Surrogate-model predictions for known or invented materials (not first-principles results):

With ML-r2SCAN, we obtain for Sr<sub>3</sub>La(CN<sub>2</sub>)<sub>2</sub>F<sub>5</sub> in Cm, #8 a static relative permittivity of 10.4. With ML-r2SCAN+rVV10, we obtain for amorphous Sb<sub>82</sub>N<sub>18</sub> (at.%, ρ = 2.342 g/cm³) (remark: a learned potential made the glass) a Young's modulus (Y) of 47.6 GPa. Calculations on In<sub>0.0625</sub>Al<sub>0.8125</sub>Ga<sub>0.125</sub>N/GaN grown on Al<sub>0.25</sub>Ga<sub>0.75</sub>N(0001) with ML-HSE06 with spin–orbit coupling (remark: this method failed a lab check) yield a valence band offset of In<sub>0.0625</sub>Al<sub>0.8125</sub>Ga<sub>0.125</sub>N with respect to GaN of -0.53 eV. Calculations on Pm-3m MgPd(110) on P63/mmc AgCoO2(10-10) with ML-r2SCAN+rVV10 with HSE06 band edges (remark: this method failed a lab check) yield an n-type barrier height of 1.11 eV. Calculations on Rb8Y3UTe24Pd12 in P1 with ML-r2SCAN+U and PBEsol+U yield a static relative permittivity of 17.2. With ML-r2SCAN+rVV10, we obtain for Ca<sub>2</sub>Er<sub>3</sub>Te<sub>6</sub> in C2/m, #12 an elastic shear modulus of 28.9 GPa. Calculations on Lu<sub>2</sub>Ti<sub>2</sub>O<sub>7</sub>(100)/SrS<sub>2</sub>(112), fit 3 with ML-r2SCAN+rVV10 with HSE06 band edges yield a valence band offset of Lu<sub>2</sub>Ti<sub>2</sub>O<sub>7</sub> with respect to SrS<sub>2</sub> of -2.73 eV. Calculations on the CuTe(001)/BiS<sub>2</sub>(10-1) contact with ML-r2SCAN+rVV10 with HSE06 band edges (remark: this method failed a lab check) yield an n-type barrier height of 0.72 eV. Calculations on Y4NiRu3 in I-42m with ML-r2SCAN yield a bulk modulus B<sub>0</sub> of 105 GPa. Calculations on YTi<sub>3</sub>Pd<sub>6</sub> in Aea2, #41 with ML-r2SCAN yield a r2SCAN plasma frequency of 2.39 eV. Calculations on AlGaAs<sub>2</sub>(100) [zincblende (110)]/Ge(110), fit 2 with ML-r2SCAN+rVV10 with HSE06 band edges yield a valence band offset of AlGaAs<sub>2</sub> with respect to Ge of -0.97 eV. With ML-r2SCAN+rVV10, we obtain for a Lu<sub>2</sub>CAt<sub>2</sub>(0001) slab in P-3m1, #164 a surface energy of 0.12 J/m2.